Surrogate-model predictions

4H-silicon carbide, Cl_Si-Co_i
functional: estimated HSE06 hybrid DFT
binding energy Eb (Cl_Si••• + Co_i• -> (Cl_Si-Co_i)••••, energy cost of separating the pair): -1.26 eV

wurtzite GaN (P63mc), Be on Ga's site next to Zr on Ga's site
functional: ML-HSE06 hybrid DFT
binding energy Eb (Be_Ga′ + Zr_Ga• -> (Be_Ga-Zr_Ga)×, energy cost of separating the pair): 0.6 eV